Estimates, from a fitted model

Columns: ML-estimated optical dielectric constant; ML-estimated Debye temperature θ_D [K]; ML-estimated fundamental gap [eV]
Br₉H₃Y₂: 3.3 140 4.96
Li₂HgI₄ (lithium mercury iodide): 4.1 110 2.81
Sb₁.₉Ag₀.₁S₃: 12 210 1.63
NdO₃Yb: 4.1 390 4.03
Cs3LaMg2H10: 3.5 250 3.84
SrCoO₂ (strontium cobalt oxide): 4.0 360 2.09
BDyO₆W: 4.0 420 3.95
monoclinic MoI₀.₁₂Br₁.₈₈O₂ (Cc): 5.2 180 1.72
Dy2Yb2O7: 3.9 400 4.02
Ag₂BiSbTe: 19 130 0.18